Surrogate-model predictions

At the estimated r²SCAN+rVV10 level, Pm-3m HoMg(110) on P21/c Sr2B2O5(001) (remark: this method failed a lab check: work of separation) shows a work of separation of 1.36 J m⁻².
At the estimated r²SCAN+rVV10 level, Ir(001) on C-ended Ti3AlC(001) (antiperovskite structure) (remark: this method has passed no lab check, and failed one on pairs that react) shows a work of separation of 5.27 J m⁻².